Surrogate-model predictions for known or invented materials (not first-principles results)

Calculations on the K₃OI(100) (Pm-3m)/TeO₂(110) (P4₁2₁2) heterointerface with ML-r²SCAN+rVV10 with HSE06 band edges yield a valence band lineup (K₃OI measured from TeO₂) of 1.02 eV.